# Approximate values from a learned model for known or invented materials

Calculations on Cr2 Li1 Te4 in Fd-3m with ML-r2SCAN+rVV10 yield an electronic density of states at the Fermi level N(EF) of 0.348 per eV per atom.
Calculations on C1 Rh2 Si2 Y2 in C2/m with ML-r2SCAN yield an electronic density of states at the Fermi level N(EF) of 0.514 per eV per atom.